Predictions of a model fitted to DFT for real and hypothetical materials.

[ML-r²SCAN] orthorhombic Li₄AgCl₅ (lithium silver chloride) in Immm, no. 71: electronic permittivity by r2SCAN = 3.1
[ML-HSE] triclinic ordered Mg₀.₅Cd₀.₅Al₂O₄ in P1̄, no. 2: electronic permittivity = 2.9